These calculated values have been blurred a little, so none is exact

approximate HSE06 hybrid DFT run on CaF2 (Fm-3m), nearest-neighbor La_Ca–La_Ca pair (remark: the host may rearrange around La_Ca–La_Ca(-1); the host may rearrange around La_Ca–La_Ca(-2)) finished: transition level above valence band (-1/-2) = 9.21 eV
approximate HSE06 hybrid DFT run on monoclinic HfO2 (P21/c), In on Hf's site next to Sn on Hf's site finished: binding energy (positive if they attract) (between neutral defects) = 0.14 eV
approximate r2SCAN meta-GGA run on SiGe (F-43m), B migration by the interstitial mechanism, ordered zinc-blende, charge -1 finished: migration barrier (in all three dimensions) = 0.5 eV
approximate HSE06 hybrid DFT run on zincblende SZn (F-43m), nearest-neighbor H_i–v_Zn pair (remark: the host may rearrange around v_Zn–H_i(+1)) finished: transition level below conduction band (+1/-1) = 2.79 eV
approximate HSE06 hybrid DFT run on CuAu-type In0.5Ga0.5As, nearest-neighbor v_In–S_As pair, ordered alloy (remark: v_In can rearrange into a lower defect) finished: binding energy (positive if they attract) (S_As(+1) + v_In(-1) → S_As–v_In(0)) = 1.13 eV
approximate r2SCAN meta-GGA run on Al2O3 (R-3c), Ge_i migration, corundum, q = +4 finished: migration barrier (in all three dimensions) = 3.14 eV
approximate HSE06 hybrid DFT run on 4H-CSi (P63mc), missing silicon atom adjacent to a vanadium dopant on a silicon site (remark: vanadium_Si–v_Si can rearrange into a lower defect) finished: transition level above valence band (-1/-2) = 2.14 eV
approximate HSE06 hybrid DFT run on zinc-blende GaAs (F-43m), Ga on As's site next to a vacancy of As (remark: Ga_As–v_As(-3) can rearrange into a lower defect; Ga_As–v_As can rearrange into a lower defect; v_As can rearrange into a lower defect) finished: binding energy (positive if they attract) (Ga_As(-2) + v_As(-1) → Ga_As–v_As(-3)) = -0.05 eV
approximate HSE06 hybrid DFT run on alpha-quartz O2Si, nearest-neighbor S_O–Ge_Si pair (remark: Ge_Si–S_O(+3) may not be converged; the host may rearrange around Ge_Si–S_O(+3); S_O(+2) may not be converged; the host may rearrange around S_O(+2)) finished: binding energy (positive if they attract) (Ge_Si(0) + S_O(+2) + h⁺ → Ge_Si–S_O(+3)) = 0.88 eV
approximate HSE06 hybrid DFT run on GeO2 (P42/mnm), Br_i migration, rutile, q = +1 finished: migration barrier (along [0 0 1]) = 0.63 eV
approximate r2SCAN meta-GGA run on InP (F-43m), Ca_i migration, zinc-blende, q = +2 finished: migration barrier (in all three dimensions) = 1.25 eV
approximate HSE06 hybrid DFT run on diamond cubic Si (Fd-3m), nearest-neighbor Cl_i–Te_Si pair finished: binding energy (positive if they attract) (Fermi level at the valence band's top) = -0.69 eV